crystal & method & remark & electron barrier from the first layer into the second [eV] \\
\hline
β-Al0.25In0.25Ga1.5O3–β-(In0.125Ga0.875)2O3 heterointerface grown on β-Al0.5Ga1.5O3(010) & an ML model of a dielectric-dependent hybrid + SOC & this method failed a lab check & -0.2 \\
LaGaO3–LaAl0.25Sc0.75O3 heterointerface grown on SrTiO3(001) & an ML model of a dielectric-dependent hybrid + SOC & this method failed a lab check & 0.7 \\
β-Al0.25In0.5Ga1.25O3/β-AlGaO3 on β-Al1.5In0.5O3(001) & an ML model of a dielectric-dependent hybrid + SOC & this method failed a lab check & 1.1 \\
Ba0.5Ca0.5Sn0.75Ti0.25O3–Ba0.5Sr0.5Hf0.5Ge0.5O3 heterointerface grown on Sr0.5Pb0.5Hf0.25Sn0.75O3(001) & an ML model of a dielectric-dependent hybrid + SOC & this method failed a lab check & 1.9 \\